Predictions of a model fitted to DFT:

Task: estimate the ML-r2SCAN result for tetragonal Mg2PtSn7 (space group P-4m2).
Answer: Q_LSP (−ε′/ε″) at 633 nm 0.5